Neural-network predictions for materials that may not exist.

fluorite-type HgF₂(110)/cubic SrTiO₃(110) stack / ML-r2SCAN+rVV10 (remark: this method failed a lab check) / W_sep 1.83 J/m²
MnHf₆Si₂ (P6̄2m, no. 189) / ML-DFT-r2SCAN / G 70 GPa
SbN₉ (Cmmm, no. 65) / ML-r2SCAN+rVV10 / bulk modulus B 18.8 GPa
Ba(110) coating on SnO₂(101) / ML-r2SCAN+rVV10 with HSE06 band edges / n-type Schottky barrier height -0.57 eV
BaZr3Zn6SeS14 (Pnma) / ML-r2SCAN+rVV10 / effective hole mass 2.27 m_0
C49 ZrSi₂(001) on cubic CsBr(110) / ML-r2SCAN+rVV10 with HSE06 band edges (remark: this method failed a lab check) / n-type Schottky barrier height 2.58 eV
melt-quenched amorphous Bi₁₉.₄Si₁₇.₂O₆₃.₄ / ML-r2SCAN with HSE06's shift (remark: a learned potential made the glass; this method failed a lab check) / estimated Tauc bandgap E_g 4.00 eV
C₂₀H₄₀CoGd₄O₁₂ (P1̄, no. 2) / ML-DFT-HSE06 / estimated band gap 3.88 eV